crystal; symmetry; case; theory; remark; result
Ni15PtGe4; P4/mmm; -; ML-DFT (r2SCAN); -; ρ(300 K) 39.9 uOhm cm
Co1 O6 Sr2 Te1; Fm3̄m; -; ML-r2SCAN+U and HSE06; -; static dielectric constant ε_0 16.2
In0.6875Al0.3125As0.5625P0.4375/In0.5625Al0.125Ga0.3125As on In0.1875Al0.8125P(001); -; -; ML-HSE06+SOC; this method failed a lab check; barrier height for electrons going from In₀.₆₈₇₅Al₀.₃₁₂₅As₀.₅₆₂₅P₀.₄₃₇₅ to In₀.₅₆₂₅Al₀.₁₂₅Ga₀.₃₁₂₅As -0.26 eV
Ba1 F3 La5 O7; Cmc2₁; -; ML-DFT (r2SCAN); -; bulk modulus 93 GPa
Li2 Ni1 S4 Sn1(310) surface; Pc; from the bulk band edges; ML-DFT (r2SCAN); -; IP 5.92 eV
In₀.₈₁₂₅Al₀.₀₆₂₅Ga₀.₁₂₅Sb/Hg₀.₃₁₂₅Cd₀.₆₈₇₅Se₀.₁₂₅Te₀.₈₇₅ heterojunction, (110) orientation, at the in-plane lattice constant of MgTe; -; -; ML-HSE06+SOC; this method failed a lab check; barrier height for holes going from In₀.₈₁₂₅Al₀.₀₆₂₅Ga₀.₁₂₅Sb to Hg₀.₃₁₂₅Cd₀.₆₈₇₅Se₀.₁₂₅Te₀.₈₇₅ 0.53 eV
ordered Sr₀.₅Ca₀.₅La₂Al₂O₇; Amm2; -; ML-DFT (r2SCAN); -; hole effective mass m_p* 2.02 mₑ
largely disordered Rh3Y on amorphous ZrO2; -; -; ML-DFT (r2SCAN); a learned potential made the glass; unrelaxed W_sep 3.74 J/m2